Machine-learning estimates, not calculations

formula, theory, remark, interface separation energy [J m-2]
I-4 Ni3P(100) on Fm-3m Li2Se(110), ML-r2SCAN+rVV10, this method failed a lab check: work of separation, 1.15
VNi₃(112) on top of Cu₆Sn₅(110), ML-r2SCAN+rVV10, -, 3.08
SrMg(110) on top of Zn₂SnO₄(010) [spinel (110)], ML-r2SCAN+rVV10, this method failed a lab check: work of separation, 3.7
Nb₂C(100) on top of PtS(112), ML-r2SCAN+rVV10, this method failed a lab check: work of separation, 3.51